# Surrogate-model predictions (not first-principles results)

ML-r²SCAN run on TaZnAsO6 (P2/m, monoclinic) finished: compression modulus = 177 GPa
ML-r²SCAN run on Ga2In2Pt3 (130) surface (Ibam, orthorhombic) finished: γ_surf = 1.00 J/m2